Estimates, from a fitted model

# ML-estimated c lattice parameter [Å]; ML-estimated bulk modulus [GPa]; ML-estimated volume per atom V₀ [Å³]
GdCuPO [#129] = 9.54 119 15.09
GdNiSb [#139] = 8.01 90 21.4
EuBe2Sb2 [P-3m1] = 7.11 51 22.8
PrOsAl₃ [#107] = 9.36 110 18.54
Ti4.8Zr0.2Ga3 [I4/mcm] = 5.61 122 16.67
GaCoWO₆ [#102] = 7.22 206 10.19
YScGa [#189] = 5.88 67 23.8
SrCu₁.₆₅Pd₀.₁P₂ [#139] = 15.36 75 17.58